1. AuBaLaSSe₂ in Cmcm, substitutional europium on the lanthanum site: ML-HSE (remark: further charges may be stable) transition level ε(0/1-) measured from the VBM 0.78 eV
2. Al₂GeN₄Zn in I4̄2m, substitutional manganese on the aluminum site: ML-HSE (remark: further charges may be stable) transition level ε(0/1-) measured from the VBM 2.11 eV